Estimates, from a fitted model

# ML-estimated longitudinal sound velocity [km/s]; ML-estimated thermal conductivity κ [W/mK]; ML-estimated volume per atom [Å³]
As3Se = 3.37, 1.61, 23.1
F2 = 2.49, 2.33, 15.15
triclinic Na0.91Ca0.1Al1.09Ge2.9O8 (P-1) = 5.9, 2.81, 12.31
CsTmHgTe3 = 2.37, 0.498, 36.3
CsSrAs = 2.80, 0.80, 38.4
Cu2As0.1Ge0.9Se3 = 3.73, 1.58, 21.8
tetragonal Mg2SiSnAs4 (I-4) = 4.77, 4.65, 25.1
Im-3 Ba0.42Ni4Sb10.65Sn1.35 = 4.25, 12.6, 23.0
hexagonal YbWFe (P63/mmc) = 3.75, 6.5, 17.68
Ba2Li2TiSe2O11 = 4.90, 1.38, 13.92